Estimated by a model fitted to DFT

According to estimated HSE06, a single Nb atom replacing B with Ca substituting for B as its nearest neighbour in cubic BN (remark: shallow levels aren't counted) has a E_C − ε(0/-1) of 1.41 eV.
According to ML-HSE, vanadium at an interstitial site complexed with C at an interstitial site in monoclinic hafnium dioxide has an E$_{bind}$ (energy released on pairing) for (C$_{i}$-vanadium$_{i}$) (q = +3) from C$_{i}$ (q = +1) + vanadium$_{i}$ (q = +2) of 0.44 eV.
According to ML-HSE06, a single O interstitial immediately neighbouring interstitial Cl in C (Fd-3m) (remark: shallow levels aren't counted) has a transition level above valence band (+1/0) of 2.84 eV.
At the estimated HSE06 level, Te on the O site beside Al on the Si site in hafnon, HfSiO4 (remark: shallow levels aren't counted) shows a transition level above valence band (+2/+1) of 1.46 eV.
According to ML-estimated HSE06, vacancy-mediated Sn diffusion in SiC (P63mc) (4H, on Si's site, paired with a vacancy of Si, charge +2) has a kinetic barrier to long-range diffusion of 7.07 eV.
According to surrogate HSE06, the C_O-Fe_Ga complex in β-Ga2O3 (remark: shallow levels aren't counted) has a (+3/0) level measured from the valence band maximum of 2.5 eV.
At the surrogate HSE06 level, Ge on Ga's site next to interstitial Cr in wurtzite GaN shows a binding energy (positive if they attract) (Ge_Ga(+1) + Cr_i(+1) → Ge_Ga–Cr_i(+2)) of -0.46 eV.
At the surrogate HSE06 level, Sn on Si's site next to interstitial Mn in silicon (remark: shallow levels aren't counted) shows a transition level for +1/0 relative to the VBM of 1.03 eV.
According to surrogate HSE06, Ba on Hf's site next to Fe on Zr's site in HfZrO4 (Pc) (an ordered alloy) has a complex binding energy, Ba_Hf(-2) + Fe_Zr(-1) → Ba_Hf–Fe_Zr(-3) of 0.09 eV.
At the estimated HSE06 level, Br substituting for S paired with a single Sn atom replacing Mo at nearest-neighbour distance in molybdenite (MoS2) (P63/mmc) shows a binding energy (positive if they attract) (Fermi level at the conduction band's bottom) of 1.04 eV.
At the ML-HSE06 level, La at a site normally held by Mg adjacent to a single P atom replacing Mg in MgO (Fm-3m) shows a pair binding energy (La_Mg(+1) + P_Mg(-2) + 2 e⁻ → La_Mg–P_Mg(-3)) of 2.1 eV.
At the estimated HSE06 level, a complex of the Co interstitial and the Al-on-Zr substitution at nearest-neighbour separation in monoclinic ZrO2 (remark: shallow levels aren't counted) shows a position of the 0/-1 level above the VBM of 4.14 eV.
According to ML-predicted r2SCAN, the +5 state of interstitial Ta atoms in Al2O3 (θ-phase) has a rate-limiting migration barrier of 2.33 eV.
At the ML-predicted HSE06 level, the La_Ga-Cu_i pair in zinc-blende GaAs (F-43m) shows a binding energy (positive if they attract) (Fermi level at the conduction band's bottom) of 0.24 eV.
According to ML-HSE06, the Cl_N-Cl_i pair in wurtzite AlN (remark: shallow levels aren't counted) has a transition level for +1/-1 relative to the VBM of 5.25 eV.
According to surrogate HSE06, a copper interstitial beside an oxygen vacancy in A-type La2O3 has a binding energy for all-neutral constituents of 1.04 eV.
At the ML-estimated HSE06 level, interstitial Ti in charge state +4 in YOF (rhombohedral) shows a migration enthalpy of 2.21 eV.
According to estimated r2SCAN, Si on interstitial sites in the +2 charge state in zinc-blende GaSb has a rate-limiting migration barrier of 1.08 eV.
At the estimated HSE06 level, Ti on In's site next to Ti on In's site in c-In2O3 shows a stabilization energy of the pair in Ti_In(+1) + Ti_In(+1) → Ti_In–Ti_In(+2) of -0.25 eV.
According to ML-predicted HSE06, a nearest-neighbor pair of substitutional N on the O sublattice and a N_O substitution in ceria (CeO2) (Fm-3m) (remark: shallow levels aren't counted) has a transition level above valence band (+4/+3) of 1.85 eV.
At the ML-estimated r2SCAN level, the In_Zn-V_Zn pair in the -1 charge state in ZnSe (zinc-blende) shows a migration barrier of 1.58 eV.
According to ML-predicted HSE06, a complex of carbon on the oxygen site and lutetium on the strontium site in tetragonal SrTiO3 has an association energy for C_O(+6) + Lu_Sr(+1) → C_O–Lu_Sr(+7) of 0.09 eV.
At the ML-r2SCAN level, Pd(i)(+2) in Sc2O3 (Ia-3) (bixbyite) shows a migration barrier of 1.82 eV.
According to surrogate HSE06, a complex of substitutional C on the S sublattice and Y substituting for W in bulk 2H-WS2 (remark: shallow levels aren't counted) has an energy of the -1/-2 transition above the valence band top of 0.93 eV.